formula, functional, remark, dens. [g/cm^3]
amorphous Ti53Ta39Zr5Al3 oxide, ML-r2SCAN+rVV10, a learned potential made the glass, 5.73
amorphous S54Ge36Sn10 oxide, ML-r2SCAN+rVV10, a learned potential made the glass, 3.51
glassy Sn₀.₈₁Hf₀.₁₉O₂, ML-r2SCAN+rVV10, a learned potential made the glass, 7.10
glassy Nb₆Se₇₉Te₁₅, ML-r2SCAN+rVV10, a learned potential made the glass, 4.57
glassy Ta₀.₄₈Al₀.₃₉Nb₀.₁₃O₂.₁₁, ML-r2SCAN+rVV10, a learned potential made the glass, 5.85
glassy As₅₈Sb₁₉Se₂₃, ML-r2SCAN+rVV10, a learned potential made the glass, 5.08
glassy Lu₀.₅₄Mg₀.₂₈Si₀.₁₈O₁.₄₅, ML-r2SCAN+rVV10, a learned potential made the glass, 6.77
glassy Ta₀.₇₄La₀.₂₆O₂.₂₄, ML-r2SCAN+rVV10, a learned potential made the glass, 7.42
melt-quenched amorphous Bi₁₀Co₆₉Hf₂₁, ML-DFT-r2SCAN, a learned potential made the glass, 11.15
melt-quenched amorphous Al₃₁Hf₅₄Si₁₀Ta₅, ML-DFT-r2SCAN, a learned potential made the glass, 10.42
amorphous Si67Au29Ca4 oxide, ML-r2SCAN+rVV10, a learned potential made the glass, 3.91
melt-quenched amorphous B₁₃C₃Fe₈₄, ML-DFT-r2SCAN, a learned potential made the glass, 7.42
glassy Ti₀.₈Bi₀.₁₃Nb₀.₀₇O₁.₉₇, ML-r2SCAN+rVV10, a learned potential made the glass, 4.81
glassy S₀.₈Lu₀.₂, ML-r2SCAN+rVV10, a learned potential made the glass, 4.11
"glassy SiZrOxNy (Si:Zr = 83:17, O:N = 71:29)", ML-r2SCAN+rVV10, a learned potential made the glass, 3.01
amorphous Si42Ag20Sn18Se20, ML-r2SCAN+rVV10, a learned potential made the glass, 5.30